| Crystal | Symmetry | Case | Theory | Remark | Result |
|---|---|---|---|---|---|
| orthorhombic BaSnSb2S6 | Pmn21 | - | ML-r²SCAN | - | K_0 28.5 GPa |
| Fd-3m ZrMo2(110)/P-4m2 InGaAs2(100) [zincblende (110)] junction | - | - | ML-r²SCAN+rVV10 | this method failed a lab check | work of separation 3.07 J m⁻² |
| hexagonal NaCo3Se3 | P63/m | - | ML-HSE06 | - | predicted VBM–CBM gap 1.19 eV |
| cubic SrO | Fm-3m | strontium hopping between interstitial positions, ion charge: 2, path: the easiest | ML-HSE06 on a learned potential's paths | - | migration energy 0.54 eV |